Estimated by a model fitted to DFT

| compound | method | remark | result |
|---|---|---|---|
| body-centered cubic Mo(100)/L-Mg2NF(001) stack | surrogate r²SCAN+rVV10 | this method failed a lab check: work of separation | ideal work of separation (W_sep) 1.77 J m⁻² |
| cubic Li2S(111)/B1 LiH(100) stack | surrogate r²SCAN+rVV10 | - | ideal work of separation (W_sep) 0.32 J m⁻² |
| monoclinic CuAl(001)/orthorhombic perovskite BaTiO3(100) stack | surrogate r²SCAN+rVV10 | this method failed a lab check: work of separation | ideal work of separation (W_sep) 2.33 J m⁻² |
| interface between Pb(111) and rutile-type RuO2(100) | surrogate r²SCAN+rVV10 | this method has passed no lab check, and failed one on pairs that react | separation work 1.09 J m⁻² |
| tetragonal TiAl(101)/cubic LaSe(100) stack | surrogate r²SCAN+rVV10 | - | ideal work of separation (W_sep) 1.55 J m⁻² |
| bcc Cr(110)/cubic MgRh2O4(110) stack | surrogate r²SCAN+rVV10 | this method failed a lab check: work of separation | ideal work of separation (W_sep) 4.14 J m⁻² |
| cubic Ir(110)/CsCl-type PrMg(100) stack | surrogate r²SCAN+rVV10 | - | ideal work of separation (W_sep) 4.76 J m⁻² |
| orthorhombic CaAg(010)/tetragonal Th2N2Te(103) stack | surrogate r²SCAN+rVV10 | this method failed a lab check: work of separation | ideal work of separation (W_sep) 1.07 J m⁻² |
| body-centered cubic W(100)/B2 PrHg(111) stack | surrogate r²SCAN+rVV10 | - | ideal work of separation (W_sep) 3.07 J m⁻² |
| A15 Cr3Si(110)/cubic InSb(110) stack | surrogate r²SCAN+rVV10 | this method failed a lab check: work of separation | ideal work of separation (W_sep) 3.3 J m⁻² |
| rhombohedral NdAlO3(11-20)/orthorhombic YAlO3(100) stack | surrogate r²SCAN+rVV10 | - | ideal work of separation (W_sep) 3.14 J m⁻² |
| Cmcm HfSi2(010) on Fm-3m LaMg3(110) | surrogate r²SCAN+rVV10 | - | ideal work of separation (W_sep) 2.46 J m⁻² |
| hexagonal Zr5Si3(0001)/hexagonal Sc5Si3(0001) stack | surrogate r²SCAN+rVV10 | - | ideal work of separation (W_sep) 3.67 J m⁻² |
| interface between Zr(0001) and zircon-type ZrSiO4(101) | surrogate r²SCAN+rVV10 | this method failed a lab check: a work of adhesion's change between two substrates | separation work 2.21 J m⁻² |
| monoclinic Ni5Ge3(100)/trigonal ZrTe2(0001) stack | surrogate r²SCAN+rVV10 | - | ideal work of separation (W_sep) 1.18 J m⁻² |
| cubic LaH2(111)/hexagonal Nb3S4(10-10) stack | surrogate r²SCAN+rVV10 | - | ideal work of separation (W_sep) 1.82 J m⁻² |